Within ML-DFT (r2SCAN), the monoclinic Ba$_3$Np$_2$O$_4$N$_3$ (11$\bar{1}$) surface (space group C2/c, monoclinic) (from the bulk band edges) is found to have a VBM depth below vacuum of 2.40 eV.
a NiAs(10$\bar{1}$0)/Tl(0001) junction was studied in ML-r²SCAN+rVV10 (remark: this method failed a lab check), where its work of separation equals 1.12 J/m2.
The (11-20) surface of LiLa3CdO6 (space group R-3c) was studied in ML-r²SCAN+rVV10, where its VBM depth below vacuum equals 4.28 eV.
orthorhombic ScVIr$_4$ (space group Pmmm, orthorhombic) was studied in ML-r²SCAN+rVV10, where its K$_0$ equals 276 GPa.
Within ML-hybrid DFT (HSE06), orthorhombic TiO(SeO$_4$) (space group Pnma, orthorhombic) is found to have an estimated band-gap energy of 3.99 eV.
Within ML-DFT (r2SCAN), a-Si$_{0.62}$Sr$_{0.28}$Mg$_{0.1}$O$_{0.844}$N$_{0.517}$ (remark: a learned potential made the glass) is found to have a ΔE$_{form}$ of -2.31 eV atom⁻¹.
A (001) slab of monoclinic indium tantalate (InTaO$_4$) (space group C2/m, monoclinic) (from the bulk band edges) was studied in ML-DFT (r2SCAN), where its VBM depth below vacuum equals 7.03 eV.
Within an ML model of a dielectric-dependent hybrid + spin-orbit coupling, Ca0.5Pb0.5SnO3/NaSbO3 on BiAl0.75Lu0.25O3(001) (remark: this method failed a lab check) is found to have a conduction-band edge of the second layer above that of the first layer of -1.64 eV.
Within ML-DFT (r2SCAN), an isolated Ti solute atom in cubic aluminum (Al) (space group Fm$\bar{3}$m, cubic) is found to have a heat of solution with respect to the pure elemental solute of -1.15 eV.
monoclinic CaCdFeAlO$_5$ (space group Pm, monoclinic) was studied in ML-DFT (r2SCAN), where its effective hole mass equals 1.61 m0.
Within ML-HSE06 on a learned potential's paths, migration of the As interstitial in orthorhombic Sr$_5$Si$_2$As$_6$ (space group Pbam, orthorhombic) (path: the easiest) is found to have a diffusion barrier of 0.73 eV.
Within ML-r²SCAN with hybrid band edges, Be$_{0.8}$Ti$_{0.2}$O$_{1.2}$ deposited on Si (remark: a learned potential made the glass; this method failed a lab check) is found to have a conduction-band edge of the insulator above that of the semiconductor of 1.10 eV.
Within ML-r²SCAN, quasi-harmonic to first order, orthorhombic RbKMgCl$_4$ (space group Pnma, orthorhombic) is found to have a direction-averaged linear expansion coefficient α$_L$(300 K) computed with the r2SCAN functional of 34.2 10⁻⁶/K.
Within ML-r²SCAN with HSE06 band edges, a film of InP$_3$ on BeTe(001) (remark: this method failed a lab check) is found to have an E$_c$ − E$_F$ at the interface of 1.80 eV.
Within ML-HSE06 + spin-orbit coupling, the In$_{0.125}$Al$_{0.4375}$Ga$_{0.4375}$As/AlGaAs (6.25% Al) heterojunction (substrate: Al$_{0.25}$Ga$_{0.75}$As(001)) (remark: this method failed a lab check) is found to have a conduction-band edge of the second layer above that of the first layer of -0.24 eV.
monoclinic BiSb$_3$ (space group P2$_1$/m, monoclinic) was studied in ML-DFT (r2SCAN), where its E$_{form}$ equals 0.05 eV atom⁻¹.
monoclinic Ba$_3$La$_4$In$_2$S$_3$O$_9$ (space group Pm, monoclinic) was studied in ML-hybrid DFT (HSE06), where its optical permittivity ε$_{opt}$ equals 4.43.
Within ML-r²SCAN with HSE06's shift, amorphous Ti83Se17 oxide (remark: a learned potential made the glass; this method failed a lab check) is found to have an estimated Tauc band gap of 3.92 eV.
Within ML-DFT (r2SCAN), the monoclinic Mg$_2$Nb$_2$O$_7$ (201) surface (space group C2/m, monoclinic) (from the bulk band edges) is found to have a VBM depth below vacuum of 8.53 eV.
$\mathrm{V_{O}}$ migration in trigonal Ca$_4$Ta$_2$O$_9$ (space group P$\bar{3}$c1, trigonal) (ion charge: -2, path: the easiest) was studied in ML-r²SCAN on a learned potential's paths, where its diffusion barrier equals 0.98 eV.
Within ML-r²SCAN+U, a (010) slab of orthorhombic lithium zinc silicate (Li$_2$ZnSiO$_4$) (space group Pmn2$_1$, orthorhombic) is found to have a VBM depth below vacuum of 6.26 eV.
a-Si$_{0.74}$Ba$_{0.16}$La$_{0.1}$O$_{0.971}$N$_{0.546}$ was studied in ML-r²SCAN+rVV10 (remark: a learned potential made the glass), where its elastic modulus (E) equals 92 GPa.
cubic Li$_2$Ca$_2$O$_3$ (space group I2$_1$3, cubic) was studied in ML-hybrid DFT (HSE06), where its optical permittivity ε$_{opt}$ equals 3.13.
Within ML-DFT (r2SCAN), hexagonal MgTi$_{17}$Cr$_2$B$_2$C$_{15}$ (space group P$\bar{6}$2m, hexagonal) is found to have an E$_{form}$ of -0.80 eV atom⁻¹.
orthorhombic MnIr$_6$Ga$_5$ (space group Immm, orthorhombic) was studied in ML-DFT (r2SCAN), where its intraband plasma frequency equals 3.98 eV.
the ZrSiTe/single-layer SnSe contact was studied in ML-r²SCAN+rVV10, where its work of adhesion W$_{adh}$ for rigid separation equals 0.36 J/m2.
The (0001) surface of BaAuZn2 (space group R3m) was studied in ML-DFT (r2SCAN), where its γ$_{surf}$ equals 0.69 J/m2.
Within ML-G0W0 with spin-orbit coupling, orthorhombic AgMgGdS$_3$ (space group P2$_1$2$_1$2$_1$, orthorhombic) is found to have an estimated band-gap energy of 3.09 eV.
Within ML-DFT (r2SCAN), amorphous Al61Y39 oxynitride with 34% N (remark: a learned potential made the glass) is found to have a ΔE$_{form}$ of -2.65 eV atom⁻¹.
monoclinic Ca$_2$InTaO$_6$ (space group C2/m, monoclinic) was studied in ML-DFT (r2SCAN), where its average electron effective mass equals 0.74 m0.
the orthorhombic NiPtO$_3$ (100) surface (space group Pna2$_1$, orthorhombic) was studied in ML-r²SCAN+U+rVV10, where its γ$_{surf}$ equals 2.00 J/m2.
Within ML-r²SCAN+rVV10, the orthorhombic GaSeCl (010) surface (space group Pnnm, orthorhombic) is found to have a VBM depth below vacuum of 7.56 eV.